Crystal, Symmetry, Functional, Result
BiAs2S4, P1, ML-DFT-HSE06, clamped-ion dielectric permittivity ε(∞) 8.8
LuYO3, Pnma, ML-DFT-HSE06, clamped-ion dielectric permittivity ε(∞) 3.88
LuInI4F2, P21/m, ML-DFT-HSE06, clamped-ion dielectric permittivity ε(∞) 3.83
PtRb2TeO5, P-1, ML-DFT-r2SCAN, clamped-ion permittivity ε∞ computed with the r2SCAN functional 3.40